Properties predicted by machine learning for known or invented materials (not calculations):

Calculations on tetragonal Rb4LiCu3F12 (rubidium lithium copper fluoride) (space group I4/mmm) (at 300 K) with ML-DFT-r2SCAN yield a phononic thermal diffusivity of 0.66 mm²/s.
With ML-DFT-r2SCAN, we obtain for cubic Y15Sc5Ag4S32 (yttrium scandium silver sulfide) (space group F-43m) (at 300 K) a phononic thermal diffusivity of 1.01 mm²/s.
Calculations on monoclinic AgNi3O8 (silver nickel oxide) (space group C2/m) (at 300 K) with ML-r2SCAN+U yield a phononic thermal diffusivity of 5.4 mm²/s.
With ML-DFT-r2SCAN, we obtain for orthorhombic NaNb3O8 (sodium triniobate) (space group Cmcm) (at 300 K) a phononic thermal diffusivity of 1.44 mm²/s.
Calculations on Rb2TeSe4 (space group I4/m) (at 300 K) with ML-r2SCAN+rVV10 yield a phononic thermal diffusivity of 0.67 mm²/s.
With ML-DFT-r2SCAN, we obtain for orthorhombic YScS3 (yttrium scandium sulfide) (space group Pnma) (at 300 K) a phononic thermal diffusivity of 1.18 mm²/s.
Calculations on monoclinic RbLuBeF6 (rubidium lutetium beryllium fluoride) (space group P2_1/m) (at 300 K) with ML-DFT-r2SCAN yield a phononic thermal diffusivity of 0.77 mm²/s.
Calculations on monoclinic Ga2HfO5 (gallium hafnium oxide) (space group C2/c) (at 300 K) with ML-r2SCAN+U yield a phononic thermal diffusivity of 1.23 mm²/s.
With ML-r2SCAN+U, we obtain for orthorhombic LiNi2N3(N2) (space group Pmmn) (at 300 K) a phononic thermal diffusivity of 1.75 mm²/s.
With ML-DFT-r2SCAN, we obtain for orthorhombic InAsTe3 (space group Cmc2_1) (at 300 K) a phononic thermal diffusivity of 0.99 mm²/s.
With ML-DFT-r2SCAN, we obtain for orthorhombic Ca2HfO4 (calcium hafnium oxide) (space group Pnna) (at 300 K) a phononic thermal diffusivity of 2.99 mm²/s.
With ML-DFT-r2SCAN, we obtain for hexagonal RaTiSi3O9 (space group P-6c2) (at 300 K) a phononic thermal diffusivity of 1.47 mm²/s.
With ML-r2SCAN+rVV10, we obtain for monoclinic Ba6Zn5Se6S5 (space group C2/m) (at 300 K) a phononic thermal diffusivity of 0.81 mm²/s.
With ML-DFT-r2SCAN, we obtain for orthorhombic NaNiF5 (sodium nickel fluoride) (space group P2_12_12_1) (at 300 K) a phononic thermal diffusivity of 0.44 mm²/s.
With ML-DFT-r2SCAN, we obtain for monoclinic HgBe7Te8 (mercury beryllium telluride) (space group Pm) (at 300 K) a phononic thermal diffusivity of 4.1 mm²/s.
With ML-r2SCAN+rVV10, we obtain for YSiAgS4 (space group I41/acd) (at 300 K) a phononic thermal diffusivity of 0.58 mm²/s.
With ML-DFT-r2SCAN, we obtain for orthorhombic In2RuO5 (indium ruthenium oxide) (space group Pnma) (at 300 K) a phononic thermal diffusivity of 1.54 mm²/s.
With ML-r2SCAN+U, we obtain for monoclinic Mg5NiO6 (magnesium nickel oxide) (space group C2/m) (at 300 K) a phononic thermal diffusivity of 8.5 mm²/s.
With ML-DFT-r2SCAN, we obtain for tetragonal CaHBr (calcium hydride bromide) (space group P4/nmm) (at 300 K) a phononic thermal diffusivity of 2.55 mm²/s.
Calculations on tetragonal Na3AlAs2 (sodium aluminum arsenide) (space group I4/mcm) (at 300 K) with ML-DFT-r2SCAN yield a phononic thermal diffusivity of 0.73 mm²/s.
With ML-r2SCAN+U, we obtain for orthorhombic LiFeF3 (lithium iron fluoride) (space group Cmcm) (at 300 K) a phononic thermal diffusivity of 1.14 mm²/s.
With ML-DFT-r2SCAN, we obtain for monoclinic Sr5BeS6 (strontium beryllium sulfide) (space group C2/m) (at 300 K) a phononic thermal diffusivity of 1.87 mm²/s.
Calculations on orthorhombic CaGa2Ge7Se4O14 (space group Ibam) (at 300 K) with ML-r2SCAN+rVV10 yield a phononic thermal diffusivity of 0.87 mm²/s.
With ML-DFT-r2SCAN, we obtain for monoclinic Nd3(TeO6)(PrO3) (space group C2/c) (at 300 K) a phononic thermal diffusivity of 1.67 mm²/s.